Machine-learning estimates, not calculations

{"compound": "trigonal Ta₂N(10-10) grown on cubic CoGa(110)", "method": "surrogate r2SCAN+rVV10", "work of separation (WoS) [J/m2]": 3.43}
{"compound": "P63/mmc Ho(0001) on P6/mmm YGa2(0001)", "method": "surrogate r2SCAN+rVV10", "work of separation (WoS) [J/m2]": 2.92}
{"compound": "orthorhombic LaYO₃(001) grown on tetragonal CuAlTe₂(110)", "method": "surrogate r2SCAN+rVV10", "work of separation (WoS) [J/m2]": 1.55}
{"compound": "Pbcn AlTaO4(010) on Pmc21 ScAlN2(010) [wurtzite (10-10)]", "method": "surrogate r2SCAN+rVV10", "work of separation (WoS) [J/m2]": 2.87}
{"compound": "tetragonal Zr₃Te(110) grown on tetragonal Sn(100)", "method": "surrogate r2SCAN+rVV10", "work of separation (WoS) [J/m2]": 3.15}
{"compound": "orthorhombic W₂C(010) grown on cubic LaMg₂(111)", "method": "surrogate r2SCAN+rVV10", "work of separation (WoS) [J/m2]": 3.61}
{"compound": "rhombohedral Bi₂Te₃(0001) grown on hexagonal WS₂(0001)", "method": "surrogate r2SCAN+rVV10", "work of separation (WoS) [J/m2]": 0.27}
{"compound": "cubic ZnSe(110) grown on trigonal SrMg₂Bi₂(0001)", "method": "surrogate r2SCAN+rVV10", "work of separation (WoS) [J/m2]": 0.63}
{"compound": "I-43d Y2C3(110) on R-3m NaLuS2(10-14)", "method": "surrogate r2SCAN+rVV10", "remark": "this method failed a lab check: work of separation", "work of separation (WoS) [J/m2]": 1.31}
{"compound": "R-3m Bi(01-15) on Im-3m W(111)", "method": "surrogate r2SCAN+rVV10", "work of separation (WoS) [J/m2]": 2.67}
{"compound": "hexagonal Re(0001) grown on cubic ZnSe(111)B", "method": "surrogate r2SCAN+rVV10", "remark": "this method failed a lab check: work of separation", "work of separation (WoS) [J/m2]": 1.88}
{"compound": "cubic V₃Si(100) grown on cubic TiN(100)", "method": "surrogate r2SCAN+rVV10", "work of separation (WoS) [J/m2]": 2.7}
{"compound": "tetragonal RuO₂(100) grown on cubic Li₂AgSb(100)", "method": "surrogate r2SCAN+rVV10", "remark": "this method failed a lab check: work of separation", "work of separation (WoS) [J/m2]": 1.83}
{"compound": "Ce(111)/LiGaO₂(100) (β-NaFeO2 type) interface", "method": "surrogate r2SCAN+rVV10", "remark": "this method failed a lab check: a work of adhesion's change between two substrates", "interfacial cleavage energy [J/m2]": 2.38}
{"compound": "rhombohedral CuRhO₂(01-12) grown on tetragonal PbBrF(001)", "method": "surrogate r2SCAN+rVV10", "work of separation (WoS) [J/m2]": 0.57}
{"compound": "P-6m2 NbN(10-10) on Pnma ZrGe(001)", "method": "surrogate r2SCAN+rVV10", "work of separation (WoS) [J/m2]": 1.78}
{"compound": "hexagonal Ti₂AlN(0001) grown on tetragonal Pt₂Si(101)", "method": "surrogate r2SCAN+rVV10", "work of separation (WoS) [J/m2]": 4.39}
{"compound": "Pm-3m Sc3InN(110) on Cmcm Nb2B3(010)", "method": "surrogate r2SCAN+rVV10", "work of separation (WoS) [J/m2]": 2.38}
{"compound": "cubic Cs(111) grown on hexagonal Mg(0001)", "method": "surrogate r2SCAN+rVV10", "work of separation (WoS) [J/m2]": 0.44}
{"compound": "trigonal Ta₂C(0001) grown on orthorhombic Cu₃Sn(100)", "method": "surrogate r2SCAN+rVV10", "work of separation (WoS) [J/m2]": 3.9}
{"compound": "monoclinic Pt₆Si₅(001) grown on hexagonal Co(10-10)", "method": "surrogate r2SCAN+rVV10", "work of separation (WoS) [J/m2]": 4.27}
{"compound": "CuPd(110) on LaScO3(010) (orthorhombic perovskite structure)", "method": "surrogate r2SCAN+rVV10", "remark": "this method failed a lab check: a work of adhesion's change between two substrates", "interfacial cleavage energy [J/m2]": 1.37}
{"compound": "Fm-3m HfB12(110) on P4/nmm ZrSiSe(001)", "method": "surrogate r2SCAN+rVV10", "work of separation (WoS) [J/m2]": 1.12}
{"compound": "Cmmm Ta5B6(010) on P4/mmm TaRu(110)", "method": "surrogate r2SCAN+rVV10", "work of separation (WoS) [J/m2]": 6.13}